A fitted model's guesses

At the ML-r2SCAN+rVV10 level, a-Ti–Zr–O (17.7 at.% Ti, 15.7 at.% Zr and 66.7 at.% O) (remark: a learned potential made the glass) shows a volumetric mass density of 4.7 g/cm³. According to ML-r2SCAN+rVV10, a-Te–Ta–Si–O (17.5 at.% Te, 12.5 at.% Ta, 1.2 at.% Si and 68.8 at.% O) (remark: a learned potential made the glass) has a volumetric mass density of 6.2 g/cm³. According to ML-DFT (r2SCAN), a-TaBP (atomic ratio Ta:B:P = 14:17:69) (remark: a learned potential made the glass) has a volumetric mass density of 5.4 g/cm³. At the ML-r2SCAN+rVV10 level, a-Al–Ga–Si–O–N (30.3 at.% Al, 12 at.% Ga, 2.2 at.% Si, 30.5 at.% O and 25 at.% N) (remark: a learned potential made the glass) shows a volumetric mass density of 3.7 g/cm³. According to ML-DFT (r2SCAN), a-AlSiB (atomic ratio Al:Si:B = 55:15:30) (remark: a learned potential made the glass) has a volumetric mass density of 3.4 g/cm³. According to ML-r2SCAN+rVV10, amorphous La51Si38Hf11 oxide (remark: a learned potential made the glass) has a volumetric mass density of 5.4 g/cm³. According to ML-r2SCAN+rVV10, a-SbTeS (atomic ratio Sb:Te:S = 38:42:20) (remark: a learned potential made the glass) has a volumetric mass density of 5.4 g/cm³. According to ML-r2SCAN+rVV10, amorphous Zn46Sn42In6Si6 oxide (remark: a learned potential made the glass) has a volumetric mass density of 6.0 g/cm³. According to ML-DFT (r2SCAN), NiYBi amorphous alloy (atomic ratio Ni:Y:Bi = 81:12:7) (remark: a learned potential made the glass) has a volumetric mass density of 8.7 g/cm³. At the ML-r2SCAN+rVV10 level, amorphous As9Se50Te33S8 (remark: a learned potential made the glass) shows a volumetric mass density of 4.7 g/cm³. According to ML-r2SCAN+rVV10, a-AgSbSe (atomic ratio Ag:Sb:Se = 47:15:38) (remark: a learned potential made the glass) has a volumetric mass density of 7.2 g/cm³. At the ML-r2SCAN+rVV10 level, a-In–B–Zn–Sn–O (20.2 at.% In, 10.5 at.% B, 5.6 at.% Zn, 4 at.% Sn and 59.7 at.% O) (remark: a learned potential made the glass) shows a volumetric mass density of 5.8 g/cm³. According to ML-r2SCAN+rVV10, amorphous In42Te30Ta28 oxide (remark: a learned potential made the glass) has a volumetric mass density of 6.7 g/cm³. According to ML-r2SCAN+rVV10, a-Ta–Hf–Si–O (16.8 at.% Ta, 11 at.% Hf, 2.7 at.% Si and 69.5 at.% O) (remark: a learned potential made the glass) has a volumetric mass density of 7.7 g/cm³. At the ML-r2SCAN+rVV10 level, a-GaTeSe (atomic ratio Ga:Te:Se = 31:8:61) (remark: a learned potential made the glass) shows a volumetric mass density of 4.7 g/cm³. According to ML-r2SCAN+rVV10, a-SnTeSe (atomic ratio Sn:Te:Se = 15:79:6) (remark: a learned potential made the glass) has a volumetric mass density of 5.9 g/cm³. At the ML-r2SCAN+rVV10 level, amorphous Al79Sr21 oxynitride with 51% N (remark: a learned potential made the glass) shows a volumetric mass density of 3.5 g/cm³. According to ML-r2SCAN+rVV10, amorphous Ge31Si22Se26Zr21 (remark: a learned potential made the glass) has a volumetric mass density of 5.0 g/cm³. At the ML-r2SCAN+rVV10 level, a-Zr–Si–Y–O–N (28.6 at.% Zr, 6.6 at.% Si, 3.5 at.% Y, 32.5 at.% O and 28.8 at.% N) (remark: a learned potential made the glass) shows a volumetric mass density of 5.2 g/cm³. At the ML-r2SCAN+rVV10 level, amorphous Hf83Sr17 oxynitride with 21% N (remark: a learned potential made the glass) shows a volumetric mass density of 8.7 g/cm³. According to ML-r2SCAN+rVV10, amorphous Ni93K7 oxide (remark: a learned potential made the glass) has a volumetric mass density of 5.5 g/cm³. At the ML-r2SCAN+rVV10 level, a-Ti–Zr–O (29 at.% Ti, 4.3 at.% Zr and 66.7 at.% O) (remark: a learned potential made the glass) shows a volumetric mass density of 4.2 g/cm³. According to ML-r2SCAN+rVV10, a-B–Ba–O–N (39 at.% B, 9.1 at.% Ba, 20.2 at.% O and 31.6 at.% N) (remark: a learned potential made the glass) has a volumetric mass density of 3.2 g/cm³. At the ML-r2SCAN+rVV10 level, amorphous Pt54Zr36Co10 oxide (remark: a learned potential made the glass) shows a volumetric mass density of 6.9 g/cm³.